Machine-learning estimates, not calculations

According to surrogate DFT-HSE06, Ga on Zn's site next to Sb on Zn's site in wurtzite ZnO [P63mc] has an E_bind for E_F at the CBM (energy released on pairing) of -0.4 eV.

According to ML-estimated DFT-HSE06, a defect pair of a P dopant on an O site and a N interstitial defect (P(O)–Nᵢ) in o-HfO₂ [Pca2₁, #29] has an E_bind for P(O)′ + Nᵢ′ -> (P(O)-Nᵢ)′′ (energy released on pairing) of 0.12 eV.

According to surrogate DFT-HSE06, a defect pair of a Ti dopant on a Be site and a Cl interstitial defect (Ti(Be)–Clᵢ) in wurtzite BeO [P6₃mc, #186] has an E_bind for Ti(Be)′′ + Clᵢ′′′ -> (Ti(Be)-Clᵢ)′′′′′ (energy released on pairing) of 0.96 eV.

At the ML-DFT-HSE06 level, N on O's site next to Ti on Ge's site in rutile GeO2 [P42/mnm] shows an E_bind for N(O)••• + Ti(Ge)× -> (N(O)-Ti(Ge))••• (energy released on pairing) of 0.21 eV.